## Zr8Hf18SnN27 (P-3m1), (10-11) surface
ML-r²SCAN results
E_surf: 1.9 J m⁻²

## La2Zr7Sc2Cu8N3 (I4/mmm)
ML-r²SCAN results
remark: without LO-TO splitting
highest phonon wavenumber at q = 0 (without LO–TO splitting): 516 1/cm

## Ge6Ir2Pt27W (P-3m1, no. 164)
ML-r²SCAN results
predicted band-gap energy: 0.0 eV

## Sc(0001) on Mo2N(001) (anti-anatase structure)
ML-r²SCAN+rVV10 results
remark: this method failed a lab check
interface separation energy: 3.9 J m⁻²

## CuSr2P2 (C2/m, no. 12), (001)-oriented surface
ML-r²SCAN+rVV10 results
E_vac − E_F: 2.4 eV

## tungsten in aluminum at 800 K
ML-r²SCAN results
grain-boundary segregation free energy ΔG_seg: -0.3 eV

## MoBiCaNaO6 (P21, no. 4), (102)-oriented surface, from the bulk band edges
ML-HSE06 results
E_vac − E_VBM: 6.4 eV

## a-B23Co57Fe15P5
ML-r²SCAN results
remark: a learned potential made the glass; the modulus is about 15% above a fully relaxed glass's
Young's modulus E: 188 GPa